Machine-learning estimates, not calculations

At the ML-estimated r2SCAN+rVV10 level, B2 SmRh(111)/CsCl-type VTc(111) shows a work of separation of 4.1 J m-2.

According to ML-estimated r2SCAN+rVV10, B2 NdCd(100)/tetragonal TiGa₃(112) has a work of separation of 2.3 J m-2.